These calculated values have been blurred a little, so none is exact

wurtzite GaN, complex of Cd replacing a Ga atom and Li substituting for Ga
functional: approximate HSE06
remark: the host may rearrange around Cd_Ga–Li_Ga(0)
transition level above valence band (0/-2): 1.24 eV

HfO2 in Pca21, complex of La substituting for Hf and substitutional La on the Hf sublattice
functional: approximate HSE06
location of ε(0/-2) above the valence band edge: 0.97 eV

alpha-Al2O3 in R-3c, Zr at a site normally held by Al with C at a site normally held by O as its nearest neighbour
functional: approximate HSE06
transition level above valence band (0/-1): 4.82 eV

alpha-quartz SiO2 in P3221, Zr_Si-Cu_i complex
functional: approximate HSE06
remark: the host may rearrange around Zr_Si–Cu_i(-1)
transition level above valence band (+1/-1): 5.6 eV